{"formula": "interface of In0.625Al0.375As0.375P0.625 with GaAs grown on GaSb(001)", "xc": "ML-HSE06 + spin-orbit coupling", "remark": "this method failed a lab check", "valence band offset Ev(In0.625Al0.375As0.375P0.625) − Ev(GaAs) [eV]": -0.51}
{"formula": "barium oxide (BaO)", "sg": "Pbcm, orthorhombic", "case": "yttrium-for-barium substitution (YBa)", "xc": "ML-r²SCAN+rVV10 with HSE06 band edges", "remark": "further charges may be stable", "(+/0) level relative to the valence band maximum [eV]": 3.84}
{"formula": "interface of In0.5625Ga0.4375As with Cd0.5625Mg0.4375S0.25Se0.75 grown on InP(001)", "xc": "ML-HSE06 + spin-orbit coupling", "remark": "this method failed a lab check", "conduction band offset Ec(Cd0.5625Mg0.4375S0.25Se0.75) − Ec(In0.5625Ga0.4375As) [eV]": 0.44}
{"formula": "Pm-3m LaZn(100)/Pmn21 Te2SO7(010) Schottky contact", "xc": "ML-r²SCAN+rVV10 with HSE06 band edges", "remark": "this method failed a lab check", "Ec − EF at the interface [eV]": 1.96}
{"formula": "Ag2GaSbS5", "sg": "Cmc21", "case": "at 300 K", "xc": "ML-r²SCAN+rVV10", "κ_lat without phonon-isotope scattering [W/(m·K)]": 0.78}
{"formula": "AgIn on amorphous Al2O3", "xc": "ML-r²SCAN", "remark": "a learned potential made the glass", "ideal work of separation with unrelaxed surfaces [J/m^2]": 0.43}
{"formula": "I-4 ZnIn2Se4(100)/Fm-3m PbSe(100) heterostructure", "xc": "ML-r²SCAN+rVV10 with HSE06 band edges", "valence band offset Ev(ZnIn2Se4) − Ev(PbSe) [eV]": -1.95}
{"formula": "NiAs on GaAs(110)", "xc": "ML-r²SCAN", "γ_int [J/m^2]": 0.95}
{"formula": "Pr2MoB2O9", "sg": "P-1, triclinic", "xc": "ML-r²SCAN+rVV10", "remark": "without LO-TO splitting", "highest phonon wavenumber at q = 0 (without LO–TO splitting) [cm-1]": 1304}
{"formula": "K3U2ZrO9", "sg": "P3m1, trigonal", "case": "for T = 300 K", "xc": "ML-r²SCAN+U", "κ_lat without phonon-isotope scattering [W/(m·K)]": 4.1}
{"formula": "Pnma GdAlO3(001)/F-43m ZnTe(110) heterostructure", "xc": "ML-r²SCAN+rVV10 with HSE06 band edges", "remark": "4f levels left out", "valence band offset Ev(GdAlO3) − Ev(ZnTe) [eV]": -2.83}
{"formula": "Fr8Al2Ni3H20", "sg": "I4/mmm, tetragonal", "xc": "ML-r²SCAN", "conduction-band effective mass [mₑ]": 0.91}
{"formula": "LiGaTe2", "sg": "I-42d", "case": "S on Te's site", "xc": "ML-r²SCAN+rVV10 with HSE06 band edges", "remark": "further charges may be stable", "(0/-) level relative to the valence band maximum [eV]": 2.34}
{"formula": "Li4CuAgSb2", "sg": "P-4m2", "xc": "ML-r²SCAN+rVV10", "conduction-band effective mass [mₑ]": 0.33}
{"formula": "P-1 HfZrO4(001) [baddeleyite (001)] on top of R-3c Fe2O3(0001)", "xc": "ML-r²SCAN+rVV10", "remark": "this method failed a lab check", "work of interfacial separation [J/m^2]": 1.94}
{"formula": "Y3Hf2In3N5", "sg": "P63/mmc", "xc": "ML-r²SCAN", "elastic shear modulus [GPa]": 70}
{"formula": "Mn9Co7(001) surface", "sg": "Cmmm, orthorhombic", "xc": "ML-r²SCAN", "work function [eV]": 4.15}
{"formula": "ordered Th5Zr2.5Ti0.5O16", "sg": "P2, monoclinic", "xc": "ML-r²SCAN", "electronic dielectric permittivity εel (r2SCAN meta-GGA)": 4.66}
{"formula": "LaZr2Rh3", "sg": "P4/mmm, tetragonal", "xc": "ML-r²SCAN", "elastic shear modulus [GPa]": 31.5}
{"formula": "ordered Hf0.5Zr0.5SnO3", "sg": "R-3m, rhombohedral", "xc": "ML-r²SCAN+rVV10", "conduction-band effective mass [mₑ]": 0.60}
{"formula": "SbO(NbO4)", "sg": "P212121, orthorhombic", "xc": "ML-r²SCAN", "ε(0)": 14.8}
{"formula": "Ir2InSi2", "sg": "C2/m", "case": "(001) surface", "xc": "ML-r²SCAN", "surface energy per unit area [J/m^2]": 1.17}
{"formula": "amorphous titanium bismuth hafnium oxide (Ti0.78Bi0.13Hf0.09O1.935)", "xc": "ML-r²SCAN with HSE06's shift", "remark": "a learned potential made the glass; this method failed a lab check", "estimated Tauc optical gap [eV]": 3.86}
{"formula": "BaIn3GaPd3Pt2", "sg": "Cmmm", "case": "neutral Pd vacancy, Pd-rich", "xc": "ML-r²SCAN", "E_f [eV]": 1.06}
{"formula": "amorphous Ta53Co47 oxide", "xc": "ML-r²SCAN+rVV10", "remark": "a learned potential made the glass", "E-modulus [GPa]": 94}
{"formula": "Mg4Ti12Co2CuIr11", "sg": "P1, triclinic", "xc": "ML-r²SCAN", "unscreened plasma frequency [eV]": 1.96}
{"formula": "MoN contact to InGaP2(001)", "xc": "ML-r²SCAN", "γ_int [J/m^2]": -2.26}
{"formula": "AlAs0.9375Sb0.0625/Al0.5Ga0.5As on GaP(001)", "xc": "ML-HSE06 + spin-orbit coupling", "remark": "this method failed a lab check", "conduction band offset Ec(Al0.5Ga0.5As) − Ec(AlAs0.9375Sb0.0625) [eV]": 0.33}
{"formula": "Co2Sn", "sg": "Fm-3m, cubic", "case": "neutral vacancy on the cobalt sublattice (VCo), Co-rich regime", "xc": "ML-r²SCAN", "E_f [eV]": -0.05}
{"formula": "interface of La0.5Bi0.5Al0.25Sc0.75O3 with SrTiO3 grown on K0.5Ag0.5SbO3(001)", "xc": "an ML model of a dielectric-dependent hybrid + spin-orbit coupling", "remark": "this method failed a lab check", "conduction band offset Ec(SrTiO3) − Ec(La0.5Bi0.5Al0.25Sc0.75O3) [eV]": -0.89}
{"formula": "Cu3Al(NO2)4(NO3)16(100) surface", "sg": "P-1, triclinic", "xc": "ML-r²SCAN+rVV10", "surface energy per unit area [J/m^2]": 0.21}
{"formula": "Ca3CdSe3S", "sg": "Pm-3m", "xc": "ML-r²SCAN", "bulk modulus [GPa]": 59}